Output of a DFT surrogate for possibly hypothetical materials

ML-r2SCAN run on CuMn4InSe8 in F-43m, (110) surface finished: surface energy γ = 0.46 J m-2
ML-r²SCAN+D4 run on VTaRbO5F in I4/mmm finished: elastic shear modulus = 42.5 GPa
ML-r²SCAN and r²SCAN+rVV10 run on In4CaRb10As8 in P6_3/mmc finished: εs = 12.5
ML-HSE06 run on Fe2C2N3Br3F5 in C2/c finished: ε∞ = 3.12
ML-r²SCAN+rVV10 run on SnCd4CaBr12 in C2/m finished: effective mass of a hole (m*h) = 2.21 m_e
ML-r2SCAN run on Pd6Sc2B in Fm-3m, neutral Sc vacancy, Sc-rich growth conditions finished: formation enthalpy = 2.67 eV
ML-r²SCAN+rVV10 run on SnAg2CaSe3S in P1 (remark: without LO-TO splitting) finished: highest optical phonon frequency at Γ = 329 cm⁻¹
an ML model of a learned potential run on glassy As66Se34 finished: ρ = 4.37 g/cm^3
ML-r2SCAN run on glassy WO3-GeO2-HfO2 (molar ratio 46:31:23) (remark: a learned potential made the glass) finished: low-frequency dielectric constant = 9.1
ML-r2SCAN run on Ga2Ag4Ba(2 0 1) surface in Cmmm finished: surface energy γ = 0.76 J m-2
ML-r2SCAN run on MgRu(BO3)2 in R-3 finished: Tr(κL)/3 of the isotopically pure material at 300 K (BTE, r2SCAN functional) = 18.2 W/mK
ML-r²SCAN with HSE06 band edges run on Ba4B2O7 in P2_1/c, B vacancy (remark: further charges may be stable) finished: (+1/0) charge transition level above the VBM = 1.43 eV
ML-r2SCAN run on Hf2V3Ge in P63/mmc finished: ωp = 2.06 eV
ML-r2SCAN run on KNaTeO3·3H2O in P31c finished: CBM effective mass = 1.43 m_e
ML-r²SCAN+rVV10 run on BaGe2Sc2(20-25) surface in R-3m finished: surface energy γ = 0.93 J m-2
ML-r²SCAN+rVV10 run on single-layer SnS on a NiSi2(110) electrode finished: unrelaxed work of separation W_sep = 0.62 J m-2
ML-r²SCAN+rVV10 with HSE06 band edges run on FeAs2(010) (Pnnm)/Ge(110) (Fd-3m) heterojunction finished: ΔEv (FeAs2 relative to Ge) = -1.07 eV
ML-HSE06 run on AgPaTiS4 in Imma finished: predicted VBM–CBM gap = 0.74 eV
ML-HSE06 on a learned potential's paths run on calcium orthovanadate (Ca3V2O8) in R-3m, vacancy-mediated O self-diffusion, ion charge: -2, path: the easiest finished: migration barrier Em = 0.28 eV
ML-r²SCANh run on Sn7HfSr16O32 in C2/m finished: formation enthalpy = -2.74 eV/atom
ML-r²SCAN+rVV10 run on Ce2PbSe4(1 0 0) surface in Pnma finished: surface energy γ = 0.58 J m-2
ML-r2SCAN run on BiBeLa3S7 in P6_3 finished: εs = 23.1
ML-r²SCAN+U run on MnZnCa3O6 in R-3c (remark: without LO-TO splitting) finished: highest optical phonon frequency at Γ = 667 cm⁻¹
ML-r2SCAN run on Hf15Sc13W2N30 in C2/m finished: formation enthalpy = -1.97 eV/atom
ML-r²SCAN+rVV10 run on Li12H22MgO14 in C2 (remark: without LO-TO splitting) finished: highest optical phonon frequency at Γ = 3588 cm⁻¹
ML-r²SCAN with HSE06 band edges run on SiAsS in Pnna, As antisite on the Si site, Δμ at the growth limit of lowest defect ΔHf (remark: further charges may be stable) finished: formation energy with the Fermi level at midgap = 1.08 eV
ML-r²SCAN+U run on NiTeO4(2 0 -1) surface in P2_1/c finished: ionization energy = 7.66 eV
ML-r2SCAN run on TiSrRb2O4 in P3_121 finished: predicted VBM–CBM gap = 4.08 eV
ML-r²SCAN with HSE06 band edges run on Zr2SrO5 in Fddd, Zr vacancy (remark: further charges may be stable) finished: (+1/0) charge transition level above the VBM = 1.21 eV
ML-r2SCAN run on IrCo4PuO10 in C2/m finished: predicted VBM–CBM gap = 0.00 eV
ML-HSE06 run on CuTlTe in P6_3/mmc finished: formation enthalpy = -0.21 eV/atom
ML-r2SCAN run on Sn2Ga4In2Ba7 in Pm finished: compression modulus = 27.7 GPa